Crystal	Space group	System	Functional	Remark	Result
C2H6KO6P	P21/c	-	ML-r²SCAN+rVV10	-	effective mass (holes) 19.5 m_e
interface of AgNbO3 with LaY0.75In0.25O3 on a (001) SrTiO3 substrate	-	-	an ML model of a dielectric-dependent hybrid + spin-orbit coupling	this method failed a lab check	band offset CBM(second layer) − CBM(first layer) 3.43 eV
SrCaYInS5	P-1	-	ML-r²SCAN	-	bulk modulus B0 51.1 GPa
ZnO	P63mc	In on Zn's site	ML-HSE06	further charges may be stable	(+/0) level relative to the valence band maximum 2.46 eV